Learned estimates of DFT results (not simulated directly)

At the ML-r2SCAN+rVV10 level, TiN(001) on PtSi(210) (MnP structure) (remark: this method failed a lab check) shows a work of interfacial separation per unit area of 1.6 J/m².
At the ML-r2SCAN+rVV10 level, the interface between AgMg (110) and Al2O3 (01−12) (corundum structure) (remark: this method failed a lab check) shows a work of interfacial separation per unit area of 1.2 J/m².
According to ML-r2SCAN+rVV10, the interface between Zn (0001) and S-terminated Ti2SC (0001) (211 MAX structure) (remark: this method failed a lab check) has a work of interfacial separation per unit area of 1.1 J/m².
According to ML-r2SCAN+rVV10, the interface between In (101) and Ta-terminated Ta2N (10−11) (ε-Fe2N structure) (remark: this method failed a lab check) has a work of interfacial separation per unit area of 3.1 J/m².
According to ML-r2SCAN+rVV10, the interface between Pd (111) and RuO2 (110) (rutile structure) (remark: this method failed a lab check) has a work of interfacial separation per unit area of 1.9 J/m².
According to ML-r2SCAN+rVV10, the interface between Sr (111) and CaZrO3 (001) (orthorhombic perovskite structure) (remark: this method failed a lab check) has a work of interfacial separation per unit area of 0.9 J/m².
At the ML-r2SCAN+rVV10 level, the interface between Pt3Sn (111) and TiAl-terminated Ti3AlN (111) (antiperovskite structure) (remark: this method failed a lab check) shows a work of interfacial separation per unit area of 4.8 J/m².
According to ML-r2SCAN+rVV10, the interface between Ga (010) and Li-terminated LiAlO2 (101) (γ-LiAlO2 structure) (remark: this method failed a lab check) has a work of interfacial separation per unit area of 0.6 J/m².
According to ML-r2SCAN+rVV10, Ta(110) on Si-ended La2SiO5(010) (X1 oxyorthosilicate structure) (remark: this method failed a lab check) has a work of interfacial separation per unit area of 1.4 J/m².
At the ML-r2SCAN+rVV10 level, the interface between Au (001) and Pd-terminated PdCoO2 (0001) (delafossite structure) (remark: this method failed a lab check) shows a work of interfacial separation per unit area of 3.5 J/m².
At the ML-r2SCAN+rVV10 level, the interface between Ag (111) and Y2Si2O7 (110) (thortveitite structure) (remark: this method failed a lab check) shows a work of interfacial separation per unit area of 0.7 J/m².
At the ML-r2SCAN+rVV10 level, In(101) on Sb2O3(100) (valentinite structure) (remark: this method failed a lab check) shows a work of interfacial separation per unit area of 0.2 J/m².
According to ML-r2SCAN+rVV10, the interface between Zn (0001) and Mo2C (111) (ζ-Fe2N structure) (remark: this method failed a lab check) has a work of interfacial separation per unit area of 2.7 J/m².
According to ML-r2SCAN+rVV10, Cu(001) on LaGaO3(120) (orthorhombic perovskite structure) (remark: this method failed a lab check) has a work of interfacial separation per unit area of 1.2 J/m².
According to ML-r2SCAN+rVV10, the interface between Fe (110) and Sc2Si2O7 (110) (thortveitite structure) (remark: this method failed a lab check) has a work of interfacial separation per unit area of 1.2 J/m².
At the ML-r2SCAN+rVV10 level, the interface between NiAl (110) and Pt2Si (100) (ThH2 structure) (remark: this method failed a lab check) shows a work of interfacial separation per unit area of 3.2 J/m².